compound; functional; remark; predicted Tauc gap [eV]
a-Ga24Se9S67; ML-r²SCAN with HSE06's shift; "a learned potential made the glass; this method failed a lab check"; 1.91
a-Ga6Ge25Se30S39; ML-r²SCAN with HSE06's shift; "a learned potential made the glass; this method failed a lab check"; 1.92
amorphous 80TiO2·20ZrO2; ML-r²SCAN with HSE06's shift; "a learned potential made the glass; this method failed a lab check"; 4.06
amorphous 42.6BaO·18.3La2O3·21.3HfO2·17.8SiO2; ML-r²SCAN with HSE06's shift; "a learned potential made the glass; this method failed a lab check"; 5.18
a-Ge51Si18Se31; ML-r²SCAN with HSE06's shift; "a learned potential made the glass; this method failed a lab check"; 0.80
a-Ga41Ge9As9Se41; ML-r²SCAN with HSE06's shift; "a learned potential made the glass; this method failed a lab check"; 1.25
amorphous 55Al2O3·35La2O3·10Nb2O5; ML-r²SCAN with HSE06's shift; "a learned potential made the glass; this method failed a lab check"; 4.87
a-Sn75Ge20Se5; ML-r²SCAN with HSE06's shift; "a learned potential made the glass; this method failed a lab check"; 0.27
a-Al0.46W0.45Zr0.09O1.133N0.725; ML-r²SCAN with HSE06's shift; "a learned potential made the glass; this method failed a lab check"; 3.34
a-As36Te36Se28; ML-r²SCAN with HSE06's shift; "a learned potential made the glass; this method failed a lab check"; 0.94
amorphous 46.1BaO·41.6GeO2·6.2P2O5·6.2Nb2O5; ML-r²SCAN with HSE06's shift; "a learned potential made the glass; this method failed a lab check"; 4.94
amorphous Y35Cu30Ge25La10 oxide; ML-r²SCAN with HSE06's shift; "a learned potential made the glass; this method failed a lab check"; 4.20
a-Hf17Sb38Se45; ML-r²SCAN with HSE06's shift; "a learned potential made the glass; this method failed a lab check"; 1.16
a-In28Zr18Se44S10; ML-r²SCAN with HSE06's shift; "a learned potential made the glass; this method failed a lab check"; 1.46
amorphous 20.5Ta2O5·39.8TiO2·39.8ZrO2; ML-r²SCAN with HSE06's shift; "a learned potential made the glass; this method failed a lab check"; 4.34
a-Ag4Ge52Te21Se23; ML-r²SCAN with HSE06's shift; "a learned potential made the glass; this method failed a lab check"; 0.40